Surrogate-model predictions

1. m-HfO2, Sc_Hf–Si_O center: ML-HSE06 hybrid DFT binding energy (positive if they attract) (Sc_Hf(-1) + Si_O(+2) → Sc_Hf–Si_O(+1)) 1.18 eV